Compound, Theory, Remark, n-type Schottky barrier height [eV]
BiOBr monolayer contacted by PdBi2, ML-r2SCAN+rVV10 with HSE06 band edges, this method failed a lab check, -0.44
HfS2 monolayer contacted by Ru(11-20), ML-r2SCAN+rVV10 with HSE06 band edges, this method failed a lab check, 0.63
HfS2 monolayer contacted by Re(0001), ML-r2SCAN+rVV10 with HSE06 band edges, this method failed a lab check, 0.32
MoSe2 monolayer contacted by Hf(0001), ML-r2SCAN+rVV10 with HSE06 band edges, this method failed a lab check, 0.76
α-In2Se3 monolayer (tetrahedral In down) contacted by Ti2CCl2, ML-r2SCAN+rVV10 with HSE06 band edges, this method failed a lab check, 0.72
ZrS3 monolayer contacted by VTe2, ML-r2SCAN+rVV10 with HSE06 band edges, this method failed a lab check, 0.27
α-In2Se3 monolayer (octahedral In down) contacted by Ti(0001), ML-r2SCAN+rVV10 with HSE06 band edges, this method failed a lab check, 0.45
MoS2 monolayer contacted by Pd(111), ML-r2SCAN+rVV10 with HSE06 band edges, this method failed a lab check, 0.93
monolayer PtSe2 on VN(100), ML-r2SCAN+rVV10 with HSE06 band edges, this method failed a lab check, 0.52
ZrS3 monolayer contacted by Os(0001), ML-r2SCAN+rVV10 with HSE06 band edges, this method failed a lab check, 0.14
monolayer Sb2Te3 on NiAl(110), ML-r2SCAN+rVV10 with HSE06 band edges, this method failed a lab check, -0.26
BiOI monolayer contacted by IrO2(110), ML-r2SCAN+rVV10 with HSE06 band edges, this method failed a lab check, 0.02
MoTe2 monolayer contacted by TiSe2, ML-r2SCAN+rVV10 with HSE06 band edges, this method failed a lab check, 1.38
arsenene monolayer contacted by TiTe2, ML-r2SCAN+rVV10 with HSE06 band edges, this method failed a lab check, 1.31
GaTe monolayer contacted by NbN(100), ML-r2SCAN+rVV10 with HSE06 band edges, this method failed a lab check, 0.28
monolayer MoSi2N4 on As(0001), ML-r2SCAN+rVV10 with HSE06 band edges, this method failed a lab check, 0.87
monolayer BiOCl on AuIn2(111), ML-r2SCAN+rVV10 with HSE06 band edges, this method failed a lab check, -0.29
monolayer ZrSe3 on PdBi2, ML-r2SCAN+rVV10 with HSE06 band edges, this method failed a lab check, 0.41
GaS monolayer contacted by Hf(0001), ML-r2SCAN+rVV10 with HSE06 band edges, this method failed a lab check, 1.67
PbI2 monolayer contacted by Ca2N, ML-r2SCAN+rVV10 with HSE06 band edges, this method failed a lab check, 0.85
MoSe2 monolayer contacted by In(001), ML-r2SCAN+rVV10 with HSE06 band edges, this method failed a lab check, 0.53
SnSe2 monolayer contacted by NiSi2(110), ML-r2SCAN+rVV10 with HSE06 band edges, this method failed a lab check, 0.12
h-BN monolayer contacted by Sb(0001), ML-r2SCAN+rVV10 with HSE06 band edges, this method failed a lab check, 3.09
BiOI monolayer contacted by NbN(100), ML-r2SCAN+rVV10 with HSE06 band edges, this method failed a lab check, -0.77
Sb2Te3 monolayer contacted by CuZn(110), ML-r2SCAN+rVV10 with HSE06 band edges, this method failed a lab check, -0.29
SnSe monolayer contacted by Pb(100), ML-r2SCAN+rVV10 with HSE06 band edges, this method failed a lab check, 0.65
MoSi2N4 monolayer contacted by NbN(100), ML-r2SCAN+rVV10 with HSE06 band edges, this method failed a lab check, -0.15
monolayer HfS2 on Rh(111), ML-r2SCAN+rVV10 with HSE06 band edges, this method failed a lab check, 0.55
WSe2 monolayer contacted by ZrN(100), ML-r2SCAN+rVV10 with HSE06 band edges, this method failed a lab check, 0.31
ZrNCl monolayer contacted by CoSi2(110), ML-r2SCAN+rVV10 with HSE06 band edges, this method failed a lab check, 0.34
monolayer HfS2 on Y(10-10), ML-r2SCAN+rVV10 with HSE06 band edges, this method failed a lab check, 0.38
monolayer ZrS3 on CuZn(110), ML-r2SCAN+rVV10 with HSE06 band edges, this method failed a lab check, 0.09